Machine-learning estimates, not calculations

Formula & Space group & System & Method & Migration barrier [eV] \\
\hline
AlN & P63mc & P migration by the interstitial mechanism, wurtzite, charge +1 & estimated r2SCAN meta-GGA & 1.25 \\